Estimated by a model fitted to DFT

With estimated r²SCAN+rVV10, we obtain for P6/mmm ScB2(10-11) on P4/mmm NbIr(101) a work of separation of 4 J/m².
With estimated r²SCAN+rVV10, we obtain for cubic zirconium dodecaboride (100)/hexagonal holmium(10-10) a work of separation of 4 J/m².
Calculations on 413 MAX phase AlTi4N3(0001)/orthorhombic Cd2GeAs4(001) with estimated r²SCAN+rVV10 (remark: this method failed a lab check: work of separation) yield a work of separation of 2.8 J/m².
With estimated r²SCAN+rVV10, we obtain for trigonal platinum disulfide (0001)/tetragonal magnesium silicon arsenide (100) a work of separation of 0.5 J/m².
Calculations on cubic lanthanum tristannide (100)/orthorhombic Hf3AlN(010) with estimated r²SCAN+rVV10 yield a work of separation of 3.4 J/m².
Calculations on cubic cobalt disilicide (110)/cubic lanthanum aluminate (110) with estimated r²SCAN+rVV10 (remark: this method failed a lab check: work of separation) yield a work of separation of 1.8 J/m².
Calculations on C2/m SrBi2O4(100) on Pmmm KAuO2(010) with estimated r²SCAN+rVV10 yield a work of separation of 0.2 J/m².
With estimated r²SCAN+rVV10, we obtain for hexagonal cadmium(0001)/hexagonal indium nitride (10-10) (remark: this method failed a lab check: work of separation) a work of separation of 1.3 J/m².
Calculations on P63/mmc Ti(10-10) on Pm-3m MgAu(100) with estimated r²SCAN+rVV10 yield a work of separation of 3.3 J/m².
With estimated r²SCAN+rVV10, we obtain for rhombohedral B13C2(0001)/rhombohedral AgScO2(0001) (remark: this method failed a lab check: work of separation) a work of separation of 2.2 J/m².
Calculations on monoclinic hafnium tritelluride (001)/cubic ScPt(111) with estimated r²SCAN+rVV10 yield a work of separation of 1.5 J/m².
With estimated r²SCAN+rVV10, we obtain for hexagonal Ti2InN(0001)/CdSb-type zinc monoarsenide (001) (remark: this method failed a lab check: work of separation) a work of separation of 3 J/m².